A fitted model's guesses for known or invented materials (not first-principles results):

Within ML-r2SCAN meta-GGA, Mg₃B₂ [P4/mbm] is found to have a 11 component of the elastic stiffness tensor in Voigt notation of 180 GPa.

Cu₄Nb₂Sc₂Ge₃P [P-3m1] was studied in ML-r2SCAN meta-GGA, where its 11 component of the elastic stiffness tensor in Voigt notation equals 259 GPa.

Tb2Ni3Cu5 [Ibam] was studied in ML-r2SCAN meta-GGA, where its 11 component of the elastic stiffness tensor in Voigt notation equals 186 GPa.

Within ML-r2SCAN meta-GGA, InCd₃Hg₃ [I4mm] is found to have a 11 component of the elastic stiffness tensor in Voigt notation of 59 GPa.

MgCd2Fe8CoO16 [P-4m2] was studied in ML-r2SCAN+U and HSE06, where its 11 component of the elastic stiffness tensor in Voigt notation equals 281 GPa.

Mo₄HfN₄ [P4₂/mmc] was studied in ML-r2SCAN meta-GGA, where its 11 component of the elastic stiffness tensor in Voigt notation equals 567 GPa.

Within ML-r2SCAN meta-GGA, Ca2Ag8Ga [P4/mmm] is found to have a 11 component of the elastic stiffness tensor in Voigt notation of 94 GPa.

ZrCr2Al20 [P4/mmm] was studied in ML-r2SCAN meta-GGA, where its 11 component of the elastic stiffness tensor in Voigt notation equals 176 GPa.

Al₂IrY₆ [Amm2] was studied in ML-r2SCAN meta-GGA, where its 11 component of the elastic stiffness tensor in Voigt notation equals 93 GPa.

Nb₂Ba₂O₇ [P2₁] was studied in ML-r2SCAN meta-GGA, where its 11 component of the elastic stiffness tensor in Voigt notation equals 204 GPa.

Within ML-r2SCAN meta-GGA, PtPdNi₄ [C2/m] is found to have a 11 component of the elastic stiffness tensor in Voigt notation of 318 GPa.

Ca₂GeN₂ [P-3m1] was studied in ML-r2SCAN meta-GGA, where its 11 component of the elastic stiffness tensor in Voigt notation equals 157 GPa.